Estimates for ideal, clean interfaces

Within ML-estimated r2SCAN+rVV10, L12 ThRh3(100) on a Cu3Au-type PaIr3(100) substrate is found to have a work of separation of 5.97 J m⁻².
Within ML-estimated r2SCAN+rVV10, cubic FeRh(110) on a tetragonal NiF2(110) substrate (remark: this method failed a lab check: work of separation) is found to have a work of separation of 0.94 J m⁻².
Pnnm RuP2(101) on R-3m CuAlO2(01-12) was studied in ML-estimated r2SCAN+rVV10, where its work of separation equals 1.03 J m⁻².
Within ML-estimated r2SCAN+rVV10, TaN(10-11) (P-62m) on a hexagonal Mg(0001) substrate is found to have a work of separation of 2.07 J m⁻².